Estimates for ideal, clean interfaces

Compound; Theory; Work of separation per unit area [J/m2]
film of Co2Al9(101) [P2_1/c] on PrMg2(111) [Fd-3m]; ML-r2SCAN+rVV10; 2.69
film of Rh(110) [Fm-3m] on PdGa(100) [P2_13]; ML-r2SCAN+rVV10; 3.53